Surrogate-model predictions

Task: estimate the estimated r2SCAN+rVV10 result for tetragonal Zr2Ni (110) on an oP10-CrB4 (001) substrate.
Answer: work of separation 5.13 J/m²

Task: estimate the estimated r2SCAN+rVV10 result for cubic Cu3Au (100) on a tetragonal Zr2Ni (110) substrate.
Answer: work of separation 3.59 J/m²

Task: estimate the estimated r2SCAN+rVV10 result for P4mm BaTiO3(100) on I-4 Cu2ZnSnSe4(100).
Answer: work of separation 0.51 J/m²

Task: estimate the estimated r2SCAN+rVV10 result for trigonal erbium oxyselenide (0001) on an orthorhombic BaPdS2 (110) substrate.
Answer: work of separation 0.45 J/m²

Q: What does estimated r2SCAN+rVV10 give for P4/mmm PdHg(101) on Cmc21 Rb2Se3(110) (remark: this method failed a lab check: work of separation)?
A: The work of separation is 0.63 J/m².

Q: What does estimated r2SCAN+rVV10 give for orthorhombic nickel germanide (001) on a cubic strontium oxide (100) substrate (remark: this method failed a lab check: work of separation)?
A: The work of separation is 0.91 J/m².

Q: What does estimated r2SCAN+rVV10 give for monoclinic tantalum diantimonide (001) on a tetragonal V8N (100) substrate?
A: The work of separation is 4.18 J/m².

Q: What does estimated r2SCAN+rVV10 give for iridium (111) on top of Al-terminated vanadium aluminum carbide (0001) (211 MAX structure) (remark: this method has passed no lab check, and failed one on pairs that react)?
A: The work of separation is 5.01 J/m².

Task: estimate the estimated r2SCAN+rVV10 result for P6/mmm YbSi2(11-20) on P63/mmc Co(10-10).
Answer: work of separation 3.1 J/m²

Q: What does estimated r2SCAN+rVV10 give for cubic cobalt aluminide (110) on an orthorhombic scandium monogermanide (001) substrate?
A: The work of separation is 2.76 J/m².

Task: estimate the estimated r2SCAN+rVV10 result for cubic TiIr3 (100) on a cubic TmAu (100) substrate.
Answer: work of separation 4.43 J/m²

Task: estimate the estimated r2SCAN+rVV10 result for cubic YIr2 (111) on a cubic Laves phase HfMo2 (111) substrate.
Answer: work of separation 6.2 J/m²

Q: What does estimated r2SCAN+rVV10 give for cubic iron (111) on a rhombohedral cadmium chloride (0001) substrate (remark: this method failed a lab check: work of separation)?
A: The work of separation is 0.57 J/m².

Q: What does estimated r2SCAN+rVV10 give for R-3m B6O(10-11) on Pnnm FeAs2(010)?
A: The work of separation is 2.78 J/m².

Task: estimate the estimated r2SCAN+rVV10 result for I4/mmm MoSi2(110) on Im-3m W(110).
Answer: work of separation 5.09 J/m²

Task: estimate the estimated r2SCAN+rVV10 result for α-Ga (001) on a rhombohedral nickel(II) sulfide (11-20) substrate.
Answer: work of separation 1.28 J/m²

Q: What does estimated r2SCAN+rVV10 give for tetragonal SrGa4 (103) on a C15 MgCu2 (111) substrate?
A: The work of separation is 2.17 J/m².

Task: estimate the estimated r2SCAN+rVV10 result for Pnma HfSi(001) on Pca21 ZrO2(110) (remark: this method failed a lab check: work of separation).
Answer: work of separation 1.8 J/m²

Q: What does estimated r2SCAN+rVV10 give for hexagonal Pt2B (0001) on a fcc rhodium (111) substrate?
A: The work of separation is 4.24 J/m².

Task: estimate the estimated r2SCAN+rVV10 result for cubic gallium arsenide (100) on a cubic aluminum phosphide (100) substrate.
Answer: work of separation 2.49 J/m²

Task: estimate the estimated r2SCAN+rVV10 result for MoSi2-type TaNi2 (001) on a cubic praseodymium(III) oxide (100) substrate (remark: this method failed a lab check: work of separation).
Answer: work of separation 1.62 J/m²

Task: estimate the estimated r2SCAN+rVV10 result for Fd-3m SrPd2(100) on Fm-3m Pt(110).
Answer: work of separation 3.47 J/m²

Q: What does estimated r2SCAN+rVV10 give for tetragonal FeNi (100) on an orthorhombic platinum digermanide (010) substrate?
A: The work of separation is 2.88 J/m².

Task: estimate the estimated r2SCAN+rVV10 result for orthorhombic chrome carbide (001) on a cubic cobalt disilicide (111) substrate.
Answer: work of separation 3.95 J/m²

Task: estimate the estimated r2SCAN+rVV10 result for Pm-3m CuAu3(110) on P-6m2 ZrTe(10-10).
Answer: work of separation 1.16 J/m²

Task: estimate the estimated r2SCAN+rVV10 result for orthorhombic YGe (010) on a tetragonal barium titanate (110) substrate (remark: this method failed a lab check: work of separation).
Answer: work of separation 1.47 J/m²

Task: estimate the estimated r2SCAN+rVV10 result for CsCl-type HoHg (100) on a bcc sodium (110) substrate.
Answer: work of separation 1.08 J/m²

Task: estimate the estimated r2SCAN+rVV10 result for Pmmn Ag3Sn(001) on Pm-3m NdCd(100).
Answer: work of separation 2.23 J/m²

Q: What does estimated r2SCAN+rVV10 give for tetragonal molybdenum disilicide (110) on an orthorhombic barium chloride (001) substrate (remark: this method failed a lab check: work of separation)?
A: The work of separation is 0.86 J/m².

Q: What does estimated r2SCAN+rVV10 give for cubic cobalt disilicide (110) on a trigonal IrGe4 (10-11) substrate?
A: The work of separation is 2.23 J/m².

Q: What does estimated r2SCAN+rVV10 give for hexagonal InGaO3 (0001) on a zircon-type zirconium silicate (100) substrate?
A: The work of separation is 1.04 J/m².

Task: estimate the estimated r2SCAN+rVV10 result for tetragonal TiGa3 (001) on a cubic hafnium dodecaboride (100) substrate.
Answer: work of separation 3.9 J/m²